Sr$_3$SO$_6$ (space group R$\bar{3}$, No. 148), (21$\bar{3}$4) facet / ML-r2SCAN / E$_{vac}$ − E$_{VBM}$: 3.98 eV
BaPbCl2F2 (space group P4mm), (101) surface / ML-r²SCAN+rVV10 / E$_{vac}$ − E$_{VBM}$: 6.86 eV
BiTmSrSe$_4$ (space group P2/m, No. 10), (111) facet / ML-r²SCAN+rVV10 (remark: 4f levels left out) / E$_{vac}$ − E$_{VBM}$: 5.22 eV
BeAg₂GeSe₄(112) surface (space group I4̄) / ML-r2SCAN / E$_{vac}$ − E$_{VBM}$: 5.80 eV
YLaI$_4$Cl$_2$ (space group C2, No. 5), (001) facet / ML-r2SCAN / E$_{vac}$ − E$_{VBM}$: 7.12 eV
YCeO$_3$ (space group Pnma, No. 62), (101) facet / ML-r2SCAN / E$_{vac}$ − E$_{VBM}$: 2.59 eV
Zn$_5$S$_4$Se (space group R3m, No. 160), (11$\bar{2}$0) facet / ML-r²SCAN+rVV10 / E$_{vac}$ − E$_{VBM}$: 6.20 eV
germanium selenide (space group Cmc2$_1$, No. 36), (041) facet / ML-r2SCAN / E$_{vac}$ − E$_{VBM}$: 5.05 eV
magnesium pyrosulfate (space group Pa$\bar{3}$, No. 205), (111) facet / ML-r2SCAN / E$_{vac}$ − E$_{VBM}$: 8.69 eV
Sr6MgGe(BO3)6 (space group R-3), (3-2-12) surface / ML-r2SCAN / E$_{vac}$ − E$_{VBM}$: 5.54 eV
bismuth sulfide (space group Pnma, No. 62), (100) facet / ML-r²SCAN+rVV10 / E$_{vac}$ − E$_{VBM}$: 5.79 eV
Sb$_2$MnTiO$_6$ (space group Pc, No. 7), (010) facet / ML-r²SCAN+U / E$_{vac}$ − E$_{VBM}$: 5.55 eV
Cs3CeAc3S8 (space group R-3m), (10-14) surface / ML-r2SCAN / E$_{vac}$ − E$_{VBM}$: 4.53 eV
TiRaO$_3$ (space group R3m, No. 160), (0001) facet / ML-r2SCAN / E$_{vac}$ − E$_{VBM}$: 3.99 eV
SrCu2S2 (space group Pnma), (210) surface / ML-r2SCAN / E$_{vac}$ − E$_{VBM}$: 4.00 eV
ZrSc$_2$Na$_2$S$_6$ (space group C2/m, No. 12), (001) facet / ML-r2SCAN / E$_{vac}$ − E$_{VBM}$: 3.57 eV